Machine-learning estimates, not calculations

Compound; Space group; System; Functional; Remark; Result
wurtzite gallium nitride; -; gallium–nickel defect pair (Ga_{N}–Ni_{i}); estimated HSE; shallow levels aren't counted; transition level ε(+1/0) measured from the VBM 1.72 eV
theta-alumina; -; barium–calcium defect pair (BaAl–CaAl); estimated HSE; -; Eb (positive means attraction) for (Ba_{Al}–Ca_{Al})′′ from Ba_{Al}′ + Ca_{Al}′ -0.23 eV
C; Fd-3m; interstitial C next to interstitial Cl; estimated HSE; shallow levels aren't counted; transition level ε(0/-1) measured down from the CBM 1.48 eV
SiC; F-43m; Na migration by the vacancy mechanism, 3C, on Si's site, paired with a vacancy of Si, charge +1; ML-predicted r²SCAN; -; migration barrier 5.54 eV
2H-tungsten disulfide; P6_3/mmc; silicon–titanium defect pair (SiW–TiW); ML-predicted HSE; -; Eb (positive means attraction) for (Si_{W}–Ti_{W})^× from Si_{W}^× + Ti_{W}^× 0.13 eV
wurtzite beryllium oxide; -; gallium–indium defect pair (GaO–InBe); ML-HSE; shallow levels aren't counted; transition level ε(+3/+2) measured from the VBM 1.97 eV
monoclinic zirconia; -; zirconium-site silicon next to the vanadium interstitial; surrogate HSE; shallow levels aren't counted; transition level ε(+3/+2) measured from the VBM 2.52 eV
zinc-blende InP; F-43m; Cl on P's site next to P on In's site; ML-HSE; shallow levels aren't counted; transition level ε(+2/+1) measured down from the CBM 0.31 eV
diamond-cubic germanium; Fd-3m; diffusion of germanium-site calcium via germanium vacancies, doubly positive; surrogate r²SCAN; -; migration barrier 1.68 eV
cubic yttrium oxide; -; cadmium–germanium defect pair (CdY–GeY); ML-predicted HSE; -; Eb (positive means attraction) for neutral defects 3.88 eV
HfO2; Pca21; Ag on Hf's site next to Cd on Hf's site; ML-predicted HSE; -; Eb (positive means attraction) for (Ag_{Hf}–Cd_{Hf})′′′′′ from Ag_{Hf}′′′ + Cd_{Hf}′′ -0.73 eV
rutile germanium dioxide; P4_2/mnm; boron hopping between interstitial positions, triply positive; ML-estimated r²SCAN; -; migration barrier 0.97 eV
rhombohedral lithium tantalate; R3c; selenium hopping between interstitial positions, doubly negative; ML-estimated r²SCAN; -; migration barrier 1.16 eV
w-aluminum nitride; -; arsenic–calcium defect pair (AsN–CaAl); ML-predicted HSE; shallow levels aren't counted; transition level ε(+3/+2) measured down from the CBM 4.7 eV
silicon-I; -; gold–nitrogen defect pair (Au_{Si}–N_{i}); ML-HSE; shallow levels aren't counted; transition level ε(+1/0) measured down from the CBM 1.01 eV
fcc iridium; Fm-3m; diffusion of iridium-site yttrium via iridium vacancies; surrogate r²SCAN; -; migration barrier 2.59 eV
fcc silver; Fm-3m; diffusion of silver-site platinum via silver vacancies; estimated r²SCAN; -; migration barrier 0.85 eV
zircon-type ZrSiO4; I4_1/amd; titanium hopping between interstitial positions, net charge 0; ML-predicted r²SCAN; -; migration barrier 0.57 eV
ceria (CeO2); Fm-3m; lanthanum–lanthanum defect pair (LaCe–LaCe); ML-predicted HSE; -; Eb (positive means attraction) for (La_{Ce}–La_{Ce})′′ from La_{Ce}′ + La_{Ce}′ 0.08 eV
wurtzite ZnO; P63mc; Fe on Zn's site next to Ta on Zn's site; ML-estimated HSE; -; Eb (positive means attraction) for (Fe_{Zn}–Ta_{Zn})^••• from Fe_{Zn}^• + Ta_{Zn}^•• 0 eV
low quartz (silica); -; magnesium–sodium defect pair (Mg_{Si}–Na_{i}); ML-estimated HSE; shallow levels aren't counted; transition level ε(0/-1) measured from the VBM 2.1 eV
zinc-blende ZnTe; -; germanium–phosphorus defect pair (GeZn–PTe); estimated HSE; -; Eb (positive means attraction) for (Ge_{Zn}–P_{Te})′ from Ge_{Zn}^× + P_{Te}′ 0.27 eV
2H-MoS2; P63/mmc; F on S's site next to P on Mo's site; ML-estimated HSE; -; Eb (positive means attraction) for (F_{S}–P_{Mo})′ from F_{S}^× + P_{Mo}′ 0.51 eV
rutile SnO2; P42/mnm; Ta on Sn's site next to Te on O's site; ML-predicted HSE; -; Eb (positive means attraction) for (Ta_{Sn}–Te_{O})^• from Ta_{Sn}^• + Te_{O}^× 0.16 eV
beta-gallium oxide; -; calcium–fluorine defect pair (Ca_{Ga}–F_{i}); ML-predicted HSE; shallow levels aren't counted; transition level ε(0/-1) measured from the VBM 1.23 eV
rock-salt titanium carbide; Fm-3m; diffusion of titanium-site bismuth via titanium vacancies; surrogate r²SCAN; -; migration barrier 5.44 eV
2H-WSe2; P63/mmc; As on W's site next to F on Se's site; ML-predicted HSE; -; Eb (positive means attraction) for neutral defects 1.53 eV
zinc-blende aluminum arsenide; F-43m; sulfur–beryllium defect pair (S_{As}–Be_{i}); ML-predicted HSE; -; Eb (positive means attraction) for Fermi energy at the conduction band edge 0.39 eV
hafnon (hafnium silicate); -; cadmium–fluorine defect pair (Cd_{Hf}–F_{i}); ML-estimated HSE; shallow levels aren't counted; transition level ε(-1/-2) measured from the VBM 1.97 eV
bixbyite In2O3; Ia-3; Cl on O's site next to Mo on In's site; ML-HSE; -; Eb (positive means attraction) for Fermi level at the host's own trapped hole's level -1.34 eV
zinc-blende Si0.5Ge0.5; -; arsenic–manganese defect pair (As_{Si}–Mn_{i}), ordered alloy; estimated HSE; shallow levels aren't counted; transition level ε(+1/0) measured from the VBM 0.85 eV
zinc-blende gallium phosphide; F-43m; nitrogen hopping between interstitial positions, triply negative; estimated r²SCAN; -; migration barrier 1.58 eV